# Neural-network predictions for materials that may not exist

Calculations on Ag3Sr on amorphous Al2O3 with 7 O/nm² between them with ML-r2SCAN (remark: a learned potential made the glass; this method failed a lab check) yield an eWF of 4.4 eV.

With ML-r2SCAN, we obtain for Au3Mo on amorphous HfO2 with 4.5 O/nm² between them (remark: a learned potential made the glass; this method failed a lab check) an eWF of 5.5 eV.

Calculations on ZrO2 with a crystalline Hf3MoC4 metal gate with ML-r2SCAN (remark: a learned potential made the glass; this method failed a lab check) yield an eWF of 4.0 eV.

With ML-r2SCAN, we obtain for HfSiO4 with an InCu metal gate (remark: a learned potential made the glass; this method failed a lab check) an eWF of 4.3 eV.